ML estimates for materials that may not exist.

amorphous tellurium lanthanum germanium oxide (La/(Te+La+Ge) = 0.33, Ge/(Te+La+Ge) = 0.07) was studied in ML-r2SCAN+rVV10 (remark: a learned potential made the glass), where its E-modulus equals 47 GPa. GaRu4Sc3 in P4/mmm was studied in ML-r2SCAN, where its formation energy equals -0.5 eV/atom. Within ML-r2SCAN with HSE06's shift, a-Ge-Sn-Zn (19 at.% Sn and 5 at.% Zn, balance Ge) (remark: a learned potential made the glass; this method failed a lab check) is found to have a predicted optical band gap (Tauc) of 0.3 eV. Within ML-r2SCAN, In2Sn4Te in P-3m1 is found to have a K0 of 29 GPa. Fm-3m VN(100) on I4/mcm TlInSe2(110) was studied in ML-r2SCAN+rVV10 with HSE06 band edges (remark: this method failed a lab check), where its electron injection barrier equals 0.0 eV. Cs3Ge9H6N2 in P21/c was studied in ML-r2SCAN, where its electron effective mass equals 0.4 m_0. Within ML-r2SCAN, RbGaP2HCO9 in C2/m is found to have an electronic contribution to the dielectric constant from r2SCAN of 2.5. Within ML-r2SCAN, Au-B-Hf amorphous alloy (37 at.% B and 24 at.% Hf, balance Au) (remark: a learned potential made the glass) is found to have a volumetric mass density of 14.0 g/cm³. largely disordered Hf3Ba/a-ZrO2, with 7 O/nm² at the interface was studied in ML-r2SCAN (remark: a learned potential made the glass), where its unrelaxed work of adhesion equals 3.5 J/m^2. Within ML-r2SCAN+rVV10 with HSE06 band edges, Cmcm HfTe5(010) on Pm-3m LaAlO3(110) (remark: this method failed a lab check) is found to have an electron injection barrier of 2.1 eV. Within ML-r2SCAN, Ga2TiO5 in Pnma (remark: without LO-TO splitting) is found to have a highest phonon wavenumber at q = 0 (without LO–TO splitting) of 893 cm-1. GdNi2Si4 in Pnma was studied in ML-r2SCAN, where its Drude plasma energy ħΩ_p equals 3.2 eV.